Estimated by a model fitted to DFT

Compound, Symmetry, Case, Method, Remark, Result
4H-SiC, -, complex of a Be_C substitution and Sn on the C site, ML-predicted HSE06, shallow levels aren't counted, +1/0 level relative to the VBM 0.92 eV
ferroelectric orthorhombic HfO2, -, F replacing an O atom next to Nb on the Hf site, ML-predicted HSE06, shallow levels aren't counted, transition level above valence band (-4/-5) 5.91 eV
α-Al2O3, -, 1NN complex of Sn occupying one Al site with the V_Al defect, ML-HSE06, shallow levels aren't counted, energy of the +1/0 transition above the valence band top 1.12 eV
HfZrO4, Pc, "first-neighbour pair formed by the W_Zr substitutional defect and one C atom in place of a host O atom, an ordered alloy", ML-predicted HSE06, shallow levels aren't counted, 0/-1 charge-state transition energy above the VBM 4.18 eV
monoclinic ZrO2, P21/c, nearest-neighbor pair of La in place of one Zr atom and substitutional As on the Zr sublattice, surrogate HSE06, shallow levels aren't counted, transition level above valence band (+1/0) 0.78 eV
beta-Ga2O3, -, single Nb atom replacing Ga in the first coordination shell of a single Ti atom replacing Ga, ML-HSE06, shallow levels aren't counted, ε(+3/+2) above the valence band maximum 2.48 eV
alpha-quartz SiO2, -, one O atom in an interstitial position directly beside one K atom in an interstitial position, ML-HSE06, shallow levels aren't counted, thermodynamic charge transition level (+1/0) from the valence band 2.78 eV
wurtzite AlN, P63mc, nearest-neighbour pair of the P-on-N substitution and Sc substituting for Al, ML-HSE06, shallow levels aren't counted, "+4/+3 level, VBM-referenced 0.11 eV"
alpha-GaN, -, "extra, interstitial Co atom beside a missing Ga atom", estimated HSE06, shallow levels aren't counted, transition level above valence band (0/-1) 1.94 eV
"hafnon, HfSiO4", -, potassium replacing a hafnium atom paired with an antimony atom occupying a silicon site, ML-predicted HSE06, shallow levels aren't counted, position of the -2/-4 level above the VBM 5.54 eV
h-BN, P63/mmc, Al on the B sublattice with W on the B sublattice as its nearest neighbour, ML-predicted HSE06, shallow levels aren't counted, E(0/-1) − E_VBM 4.35 eV
cubic In2O3, -, complex of a C_i interstitial and interstitial H, estimated HSE06, shallow levels aren't counted, thermodynamic charge transition level (+3/+1) from the valence band 1.82 eV
diamond cubic elemental silicon, "Fd3̄m, cubic", substitutional Sn impurity complexed with interstitial vanadium, estimated HSE06, shallow levels aren't counted, (2+/+) level relative to the valence band maximum 0.4 eV